IrCa6O8 (space group No. 225); ML-PBEsol+U; electronic permittivity 4.39
orthorhombic silver gallium sulfide; ML-hybrid DFT (HSE06); electronic permittivity 5.68
CaLuGa3O7 (space group Cmm2); ML-hybrid DFT (HSE06); electronic permittivity 3.24
lithium tetrachlorogallate (LiGaCl4) (space group No. 14); ML-DFT (r2SCAN); electronic permittivity by r2SCAN 2.68
arsenic trisulfide (As2S3) (space group No. 166); ML-HSE06, on the structure from r2SCAN+rVV10; electronic permittivity in HSE06 18.3
Mo4InHg4KSe6S6 (space group No. 1); ML-DFT (r2SCAN); electronic permittivity by r2SCAN 9.0
Co2NiCaO6 (space group No. 62); ML-hybrid DFT (HSE06); electronic permittivity 7.86
NH4SnBr3 (space group Pnma); ML-r2SCAN and r2SCAN+rVV10; electronic permittivity 4.17